Learned estimates of DFT results for possibly hypothetical materials

bilayer NiSe2Br2 by ML-r²SCAN+rVV10 (remark: this method failed a lab check) => work of separation 0.26 J/m^2
two-layer TaTe3 slab by ML-r²SCAN+rVV10 (remark: this method failed a lab check) => work of separation 0.40 J/m^2